Surrogate-model predictions for known or invented materials (not first-principles results)

| Compound | Functional | Unrelaxed work of separation W_sep [J m⁻²] |
|---|---|---|
| monolayer PtSe2 on Cd(10-10) | ML-r²SCAN+rVV10 | 0.5 |
| ML BiOCl in contact with Bi(01-12) | ML-r²SCAN+rVV10 | 0.2 |
| ML GaSe in contact with ZrN(100) | ML-r²SCAN+rVV10 | 1.2 |
| monolayer antimonene on Os(10-10) | ML-r²SCAN+rVV10 | 3.1 |